Task: estimate the ML-r2SCAN+rVV10 result for monoclinic ScLiSi2O6 (space group C2/c, #15).
Answer: predicted VBM–CBM gap 5.67 eV

Task: estimate the ML-r2SCAN result for orthorhombic CoSc7Mg2Ca14Sr8 (space group Cmcm, #63).
Answer: predicted VBM–CBM gap 0.00 eV

Task: estimate the ML-r2SCAN+rVV10 result for BaRaCd4As2P2 (space group P3m1).
Answer: predicted VBM–CBM gap 0.56 eV

Task: estimate the ML-r2SCAN+rVV10 result for rhombohedral Ac3CeK4S8 (space group R-3m, #166).
Answer: predicted VBM–CBM gap 1.06 eV

Q: What does ML-r2SCAN give for tetragonal ScGa3Mg8Ag4S16 (space group P-4m2, #115)?
A: The predicted VBM–CBM gap is 2.43 eV.

Task: estimate the ML-r2SCAN result for monoclinic Pt6CoFe4InLa3 (space group C2/m, #12).
Answer: predicted VBM–CBM gap 0.00 eV

Task: estimate the ML-r2SCAN result for monoclinic BiPtNi4 (space group C2/m, #12).
Answer: predicted VBM–CBM gap 0.00 eV

Task: estimate the ML-PBEsol result for rhombohedral Zr2Sc2N3 (space group R-3m, #166).
Answer: predicted VBM–CBM gap 0.00 eV

Q: What does ML-r2SCAN+rVV10 give for rhombohedral Sr4GeS5 (space group R-3m, #166)?
A: The predicted VBM–CBM gap is 2.21 eV.

Task: estimate the ML-r2SCAN result for rhombohedral Ni7Ge4 (space group R-3, #148).
Answer: predicted VBM–CBM gap 0.00 eV

Task: estimate the ML-r2SCAN result for monoclinic Li5Nd4CuB6O18 (space group Cm, #8) (remark: 4f levels left out).
Answer: predicted VBM–CBM gap 2.93 eV

Q: What does ML-r2SCAN+rVV10 give for Nb2CSb2 (space group R-3m)?
A: The predicted VBM–CBM gap is 0.00 eV.

Q: What does ML-r2SCAN+rVV10 give for orthorhombic BeRb2Cl4 (space group Pnma, #62)?
A: The predicted VBM–CBM gap is 6.30 eV.

Q: What does ML-r2SCAN give for rhombohedral ordered Sr0.5Ca1.5AlIrO6 (space group R-3, #148)?
A: The predicted VBM–CBM gap is 0.00 eV.

Task: estimate the ML-r2SCAN result for Ta2GaFe4Si2 (space group Pm).
Answer: predicted VBM–CBM gap 0.00 eV

Q: What does ML-r2SCAN give for rhombohedral Mn3Co3S8 (space group R-3m, #166)?
A: The predicted VBM–CBM gap is 0.00 eV.